Estimates from a network trained on simulations for possibly hypothetical materials

PtLa4O8 (No. 12) | ML-r²SCAN+U+rVV10 | electron effective mass m*: 2.68 m₀